# Properties predicted by machine learning

With ML-r2SCAN+rVV10 with HSE06 band edges, we obtain for the TiSi2(001) [Cmcm]/hexagonal CaIn2P2(10-10) interface (remark: this method failed a lab check) a Schottky barrier to the conduction band of 1.41 eV.